Neural-network predictions for materials that may not exist (not simulated directly):

ML-hybrid DFT (HSE06) gives Ag1 Al2 Ge1 O13 Te3 (C2, No. 5) an estimated E_gap of 1.36 eV.
ML-r2SCAN+rVV10 with HSE06 band edges predicts that orthorhombic Y3Ge5(011)/orthorhombic FeAs2(101) (remark: this method failed a lab check) has an electron barrier height of 0.71 eV.
ML-r2SCAN+rVV10 gives Pt(001) on LiGaO2(100) (β-NaFeO2 structure) (remark: this method failed a lab check) an interfacial cleavage energy of 2.01 J/m2.
ML-HSE06 + spin-orbit coupling gives the interface of GaSb with Hg0.125Zn0.125Cd0.3125Mg0.4375Se grown on InP(001) (remark: this method failed a lab check) a conduction band offset ΔEc (positive if lower in GaSb) of -0.58 eV.
ML-DFT (r2SCAN) predicts that the ZrPt3–AlSb(001) interface has an interfacial energy per unit area (γ_int) of 0.30 J/m2.
ML-r2SCAN with HSE06 band edges predicts that the Zr2Si–AlN(000-1) interface (remark: this method failed a lab check) has an electron barrier height of 1.96 eV.
ML-DFT (r2SCAN) predicts that the (001) surface of GaSn2 (I4/mcm) has a work function Φ of 4.23 eV.
ML-r2SCAN+rVV10 predicts that Im-3m Na(110) on Im-3 IrAs3(110) (remark: this method failed a lab check) has a work of separation (WoS) of 1.56 J/m2.
ML-DFT (r2SCAN) predicts that Be2 Ge1 O4 (Pmn21, No. 31) has an isotopically pure average lattice thermal conductivity at 300 K (r2SCAN, BTE) of 51 W/m-K.
ML-r2SCAN+rVV10 predicts that amorphous Zn61Si20W16Sn3 oxide (remark: a learned potential made the glass) has a formation energy of -2.08 eV/atom.
ML-r2SCAN with HSE06 band edges predicts that the TiZn2–c-BN(001) interface (remark: this method failed a lab check) has an electron barrier height of 3.06 eV.
ML-r2SCAN+rVV10 gives hexagonal NbAu2(11-20)/cubic InP(111)B (remark: this method failed a lab check) a work of separation (WoS) of 2.43 J/m2.
ML-DFT (r2SCAN) predicts that the copper tantalum oxide Cu2TaO4 (P-1, No. 2) has an ε_elec from r2SCAN of 6.87.
ML-DFT (r2SCAN) gives SrMg3 (Fm-3m) a formation energy per atom of -0.01 eV/atom.
ML-DFT (r2SCAN) predicts that crystalline Rh3Zr on an a-HfO2 substrate (remark: a learned potential made the glass; this method failed a lab check) has an effective gate work function φm,eff of 4.32 eV.
ML-DFT (r2SCAN) predicts that the (10-1) surface plane of calcium silver zinc oxide Ca7AgZn8O16 (Pm, No. 6) has a surface energy γ of 1.09 J/m2.
an ML model of the study of adsorption in HSE06+D4 (starting from r2SCAN's structures) predicts that the (010) surface of CaZnPb (P-1) has a S adsorption energy (HSE06+D4) of -2.02 eV.
ML-DFT (r2SCAN) gives the V-Ga-Fe compound V3Ga9Fe4 (I4/mmm, No. 139) a mean linear CTE at 300 K of 14.3 ×10⁻⁶ K⁻¹.
ML-DFT (r2SCAN) gives amorphous SiO2/HfO2 with an oxide layer of 75% Ga and 25% In (remark: a learned potential made the glass; this method failed a lab check; the HfO2 is largely crystalline) a ΔVt of 0.047 V.
ML-hybrid DFT (HSE06) gives LiHf2AsS2 (P63/mmc) an estimated E_gap of 0.00 eV.
ML-r2SCAN+rVV10 gives the RuO2(110)/ML SnSe2 contact an unrelaxed work of adhesion of 0.38 J/m2.
ML-r2SCAN+rVV10 with HSE06 band edges predicts that the RhTe2/ML MoSSe (S side down) contact (remark: this method failed a lab check) has an electron barrier height of 0.59 eV.
ML-GW (G0W0@r2SCAN) gives the magnesium lanthanum nitride Mg3La3N5 (P1, No. 1) an estimated E_gap of 2.00 eV.
ML-r2SCAN+D3 predicts that amorphous germanium-antimony-selenium (15 at.% Ge, 22 at.% Sb and 63 at.% Se) (remark: a learned potential made the glass) has a formation energy of -0.19 eV/atom.
ML-hybrid DFT (HSE06) predicts that Al1 Se1 Te3 Y6 (Cmcm, No. 63) has an estimated E_gap of 0.00 eV.
ML-HSE06 + spin-orbit coupling gives the interface of GaAs0.3125Sb0.6875 with In0.875Ga0.125As0.3125P0.6875 grown on GaSb(001) (remark: this method failed a lab check) a valence band offset ΔEv (positive if lower in In0.875Ga0.125As0.3125P0.6875) of 0.59 eV.
ML-DFT (r2SCAN) gives amorphous Co73B20C7 (remark: a learned potential made the glass; the modulus is about 15% above a fully relaxed glass's) a Young's modulus of elasticity of 187 GPa.
ML-r2SCAN+U gives a neutral O vacancy in LiPO3 (Pca21) (O-rich) an E_f of 4.32 eV.
ML-r2SCAN, quasi-harmonic to first order predicts that the tantalum cobalt boride TaCoB2 (Amm2, No. 38) has an αV/3 at 300 K (r2SCAN) of 5.9 ×10⁻⁶ K⁻¹.
ML-DFT (r2SCAN) predicts that molybdenum-silicon glass (61 at.% Mo and 39 at.% Si) (remark: a learned potential made the glass) has a mass density of 7.86 g/cm3.
ML-DFT (r2SCAN) gives Be21 Hg3 S4 Se28 Zr4 (Fm-3m, No. 225) (remark: without LO-TO splitting) a highest phonon wavenumber at q = 0 (without LO–TO splitting) of 611 cm⁻¹.
ML-r2SCAN+U and HSE06 gives F10 Fe5 H1 O6 P1 Rb1 (P1, No. 1) a static k value of 9.7.